Estimated by a model fitted to DFT

At the ML-estimated r²SCAN+rVV10 level, SrZrN₂(101̄4) with an Ag₃Sn(100) overlayer (remark: this method failed a lab check: work of separation) shows a work of separation of 1 J/m^2. According to ML-estimated r²SCAN+rVV10, AlN(101̄0) with a MoP₂(021) overlayer (remark: this method failed a lab check: work of separation) has a work of separation of 1.8 J/m^2. According to ML-estimated r²SCAN+rVV10, P4/mmm MnAl(001) on I-4 Ni3P(110) has a work of separation of 3.4 J/m^2. At the ML-estimated r²SCAN+rVV10 level, Fe(100) with a Zr₅Al₃C(101̄0) overlayer shows a work of separation of 4.1 J/m^2. At the ML-estimated r²SCAN+rVV10 level, NiF₂(100) with a TiW(100) [bcc (100)] overlayer (remark: this method failed a lab check: work of separation) shows a work of separation of 1.5 J/m^2. At the ML-estimated r²SCAN+rVV10 level, NiAs(101̄1) with an Ir₃Si(110) overlayer shows a work of separation of 3.8 J/m^2. At the ML-estimated r²SCAN+rVV10 level, δ-NbN(100) with a CuAu(101) overlayer shows a work of separation of 1.9 J/m^2. At the ML-estimated r²SCAN+rVV10 level, La₄Ti₃O₁₂(0001) with a CaF₂(111) overlayer shows a work of separation of 0.6 J/m^2.